Values estimated by a neural network for real and hypothetical materials (not simulated directly).

[ML-r²SCAN] Pt2Al3Si (space group Pmma), (100) surface: surface energy per unit area = 1.40 J m-2
[ML-HSE06] TiNiPb (space group F-43m): ε∞ = 22.4